# ML estimates for real and hypothetical materials

Cu3AsO4 (P-3m1, #164) was studied in ML-r²SCAN, where its static dielectric constant equals 12.5.